Estimates from a network trained on simulations for known or invented materials (not simulated directly):

ML-r2SCAN with HSE06's shift run on amorphous Ta19.4Ti8.6Nb1.8O70.2 (remark: a learned potential made the glass; this method failed a lab check) finished: estimated Tauc gap = 4.33 eV
ML-r2SCAN with HSE06's shift run on amorphous Sc62Al38 oxide (remark: a learned potential made the glass; this method failed a lab check) finished: estimated Tauc gap = 5.64 eV
ML-r2SCAN with HSE06's shift run on amorphous Hf26.7Y4.9Al3.1O65.3 (remark: a learned potential made the glass; this method failed a lab check) finished: estimated Tauc gap = 5.53 eV
ML-r2SCAN with HSE06's shift run on amorphous selenium-sulfur (39 at.% Se and 61 at.% S) (remark: a learned potential made the glass; this method failed a lab check) finished: estimated Tauc gap = 1.98 eV
ML-r2SCAN with HSE06's shift run on amorphous Zr31.4Sc2.4O66.3 (remark: a learned potential made the glass; this method failed a lab check) finished: estimated Tauc gap = 5.07 eV
ML-r2SCAN with HSE06's shift run on amorphous Hf15.4Zr10.6Y5.5Ti2.7O65.8 (remark: a learned potential made the glass; this method failed a lab check) finished: estimated Tauc gap = 4.58 eV
ML-r2SCAN with HSE06's shift run on amorphous P23.9La9.3O53.5N13.4 (remark: a learned potential made the glass; this method failed a lab check) finished: estimated Tauc gap = 5.62 eV
ML-r2SCAN with HSE06's shift run on amorphous Al21.6Y14Si6.8O39.2N18.5 (remark: a learned potential made the glass; this method failed a lab check) finished: estimated Tauc gap = 4.49 eV
ML-r2SCAN with HSE06's shift run on amorphous W67Al18Si9Ga6 oxide (remark: a learned potential made the glass; this method failed a lab check) finished: estimated Tauc gap = 4.21 eV
ML-r2SCAN with HSE06's shift run on amorphous P17.5Al15.5O67 (remark: a learned potential made the glass; this method failed a lab check) finished: estimated Tauc gap = 7.14 eV
ML-r2SCAN with HSE06's shift run on amorphous Al10.3Y9.9Hf9.2Si7.3O63.3 (remark: a learned potential made the glass; this method failed a lab check) finished: estimated Tauc gap = 5.93 eV
ML-r2SCAN with HSE06's shift run on amorphous Ta54Al26Mo20 oxide (remark: a learned potential made the glass; this method failed a lab check) finished: estimated Tauc gap = 4.22 eV
ML-r2SCAN with HSE06's shift run on amorphous Al27.3Ba4.8Y4Si4O59.8 (remark: a learned potential made the glass; this method failed a lab check) finished: estimated Tauc gap = 5.88 eV
ML-r2SCAN with HSE06's shift run on amorphous Mg40Ti4.7La2.4O52.9 (remark: a learned potential made the glass; this method failed a lab check) finished: estimated Tauc gap = 4.52 eV
ML-r2SCAN with HSE06's shift run on amorphous Ga23.7Y18.6O46.2N11.5 (remark: a learned potential made the glass; this method failed a lab check) finished: estimated Tauc gap = 3.59 eV
ML-r2SCAN with HSE06's shift run on amorphous Al27.9Ti6.6La4.3O61.3 (remark: a learned potential made the glass; this method failed a lab check) finished: estimated Tauc gap = 4.52 eV
ML-r2SCAN with HSE06's shift run on amorphous antimony-selenium-sulfur (2 at.% Sb, 70 at.% Se and 28 at.% S) (remark: a learned potential made the glass; this method failed a lab check) finished: estimated Tauc gap = 1.60 eV
ML-r2SCAN with HSE06's shift run on amorphous Ga30Ge35In35 (remark: a learned potential made the glass; this method failed a lab check) finished: estimated Tauc gap = 0.46 eV
ML-r2SCAN with HSE06's shift run on amorphous Hf15.1Y10.2Zr5.6Si4.2O65 (remark: a learned potential made the glass; this method failed a lab check) finished: estimated Tauc gap = 5.47 eV
ML-r2SCAN with HSE06's shift run on amorphous In25.5Ga9.8Zr3.9O60.8 (remark: a learned potential made the glass; this method failed a lab check) finished: estimated Tauc gap = 2.61 eV
ML-r2SCAN with HSE06's shift run on amorphous silver-germanium-tellurium-selenium (7 at.% Ag, 30 at.% Ge, 33 at.% Te and 30 at.% Se) (remark: a learned potential made the glass; this method failed a lab check) finished: estimated Tauc gap = 0.63 eV
ML-r2SCAN with HSE06's shift run on amorphous Si12Ag27S20Te41 (remark: a learned potential made the glass; this method failed a lab check) finished: estimated Tauc gap = 0.69 eV
ML-r2SCAN with HSE06's shift run on amorphous Zr27.7Hf3.4Al2.7O66.2 (remark: a learned potential made the glass; this method failed a lab check) finished: estimated Tauc gap = 5.13 eV
ML-r2SCAN with HSE06's shift run on amorphous Si24.5Ti11O51.6N12.9 (remark: a learned potential made the glass; this method failed a lab check) finished: estimated Tauc gap = 3.85 eV